Task: estimate the ML-r²SCAN+rVV10 and r²SCAN result for ZrCd12Te10S4 in Pmn21.
Answer: largest harvesting figure 0.53 GPa

Q: What does ML-r2SCAN give for Pd6NiSb2 in P-62m?
A: The hydrostatic bulk modulus is 152 GPa.